Estimated by a model fitted to DFT

## Pm$\bar{3}$m NbIr$_{3}$ (100)/Fm$\bar{3}$m yttrium dodecaboride (111) stack
surrogate r²SCAN+rVV10 results
work of separation: 5.9 J/m²

## P4/mmm NbRu (101)/P3$_{1}$21 germanium dioxide (10$\bar{1}$1) stack
surrogate r²SCAN+rVV10 results
remark: this method failed a lab check: work of separation
work of separation: 3.1 J/m²

## Pm-3m MgAu(110) on Fd-3m ZrMo2(100)
surrogate r²SCAN+rVV10 results
work of separation: 3.1 J/m²

## Fm$\bar{3}$m hafnium nitride (100)/Pm$\bar{3}$m NbRh$_{3}$ (110) stack
surrogate r²SCAN+rVV10 results
work of separation: 3.5 J/m²

## Pnma SRO (100)/I4/mcm ditantalum boride (101) stack
surrogate r²SCAN+rVV10 results
work of separation: 4.1 J/m²

## osmium (0001)/molybdenum mononitride (10$\bar{1}$1) (δ-MoN structure) stack
surrogate r²SCAN+rVV10 results
remark: this method has passed no lab check, and failed one on pairs that react
work of separation: 4.6 J/m²

## Ibam V$_{6}$Si$_{5}$ (110)/P6$_{3}$/mmc carbon (0001) stack
surrogate r²SCAN+rVV10 results
work of separation: 0.3 J/m²

## Pnnm InS(010) on Cmc21 Ag2GeS3(100)
surrogate r²SCAN+rVV10 results
work of separation: 0.3 J/m²

## Pm$\bar{3}$m TiRe (111)/C2/c yttrium niobate (010) stack
surrogate r²SCAN+rVV10 results
remark: this method failed a lab check: work of separation
work of separation: 1.6 J/m²

## P$\bar{3}$m1 CaMg$_{2}$Sb$_{2}$ (0001)/P2$_{1}$3 zirconium oxysulfide (100) stack
surrogate r²SCAN+rVV10 results
work of separation: 1.6 J/m²

## potassium (110)/Sr-terminated strontium hafnate (010) (orthorhombic perovskite structure) stack
surrogate r²SCAN+rVV10 results
remark: this method failed a lab check: a work of adhesion's change between two substrates
work of separation: 0.4 J/m²

## Pm$\bar{3}$m LaZn (110)/Im$\bar{3}$m lithium (100) stack
surrogate r²SCAN+rVV10 results
work of separation: 1.1 J/m²

## R$\bar{3}$ calcium stannate (01$\bar{1}$2)/P6$_{3}$/mmc lithium peroxide (0001) stack
surrogate r²SCAN+rVV10 results
work of separation: 1.2 J/m²

## Pm-3m Ti3InN(100) on Fm-3m HoTe(100)
surrogate r²SCAN+rVV10 results
work of separation: 2.2 J/m²

## I4$_{1}$/amd dimolybdenum nitride (101)/Pm$\bar{3}$m TiTc (100) stack
surrogate r²SCAN+rVV10 results
work of separation: 6.2 J/m²

## Fm$\bar{3}$m iridium (110)/Im$\bar{3}$ iridium triantimonide (110) stack
surrogate r²SCAN+rVV10 results
remark: this method failed a lab check: work of separation
work of separation: 3.3 J/m²

## Pnma ZrPtGe(001) on P63/mmc NiSb(10-10)
surrogate r²SCAN+rVV10 results
work of separation: 1.9 J/m²

## Pm$\bar{3}$m thorium monotelluride (110)/P4$_{2}$/nmc zinc phosphide (001) stack
surrogate r²SCAN+rVV10 results
remark: this method failed a lab check: work of separation
work of separation: 1 J/m²

## P2$_{1}$/c molybdenum dioxide (10$\bar{1}$)/R$\bar{3}$ barium hexafluorostannate (01$\bar{1}$2) stack
surrogate r²SCAN+rVV10 results
remark: this method failed a lab check: work of separation
work of separation: 0.7 J/m²

## lead (001)/vanadium pentoxide (001) (shcherbinaite structure) stack
surrogate r²SCAN+rVV10 results
remark: this method failed a lab check: a work of adhesion's change between two substrates
work of separation: 0.6 J/m²

## P$\bar{6}$2m Pd$_{2}$Ge (10$\bar{1}$0)/P6$_{3}$/mmc InGaO$_{3}$ (10$\bar{1}$2) stack
surrogate r²SCAN+rVV10 results
remark: this method failed a lab check: work of separation
work of separation: 2 J/m²

## Ca(111) on ZnTiO3(0001) (ilmenite structure)
surrogate r²SCAN+rVV10 results
remark: this method failed a lab check: a work of adhesion's change between two substrates
work of separation: 2.2 J/m²

## Pm$\bar{3}$m CuAu$_{3}$ (110)/R$\bar{3}$m Pt$_{3}$Te$_{4}$ (0001) stack
surrogate r²SCAN+rVV10 results
work of separation: 1.2 J/m²

## nickel monoaluminide (110)/magnesium silicon nitride (100) (β-NaFeO2 structure) stack
surrogate r²SCAN+rVV10 results
remark: this method failed its lab check
work of separation: 1.8 J/m²